{"formula": "orthorhombic MoO₆Sc₂", "sg": "Pna2₁, #33", "case": "neutral Mo vacancy, under molybdenum-rich conditions", "xc": "ML-r2SCAN+U", "formation energy [eV]": 13.66}
{"formula": "tetragonal Sn₂Ti", "sg": "I4/mcm, #140", "case": "neutral Ti vacancy, under titanium-rich conditions", "xc": "ML-r2SCAN", "formation energy [eV]": 1.62}
{"formula": "triclinic MnN₂Sr", "sg": "P1̄, #2", "case": "neutral Sr vacancy, under strontium-rich conditions", "xc": "ML-r2SCAN", "formation energy [eV]": 3.65}
{"formula": "BaRhGa", "sg": "P213", "case": "neutral Ba vacancy, Ba-rich", "xc": "ML-r2SCAN", "formation energy [eV]": 3.00}
{"formula": "tetragonal Mg₃Rh₂Si₂Tb₃", "sg": "P4mm, #99", "case": "neutral Mg vacancy, under magnesium-rich conditions", "xc": "ML-r2SCAN", "formation energy [eV]": 1.19}
{"formula": "orthorhombic As₃Cr₂In₃Se₇YZn₃", "sg": "I2₁2₁2₁, #24", "case": "neutral Se vacancy, under selenium-rich conditions", "xc": "ML-r2SCAN+rVV10", "formation energy [eV]": 2.73}
{"formula": "rhombohedral Bi₆O₁₂Te", "sg": "R3̄, #148", "case": "neutral Bi vacancy, under bismuth-rich conditions", "xc": "ML-r2SCAN", "formation energy [eV]": 5.52}
{"formula": "Zr3VCo8", "sg": "R3m", "case": "neutral Zr vacancy, Zr-rich", "xc": "ML-r2SCAN", "formation energy [eV]": 2.36}